Approximate values from a learned model for materials that may not exist:

## Pm-3m Sc3InN(110)/Fm-3m CdF2(110), fit 2
ML-r2SCAN+rVV10 with HSE06 band edges results
remark: this method failed a lab check
Schottky barrier height for electrons: 0.0 eV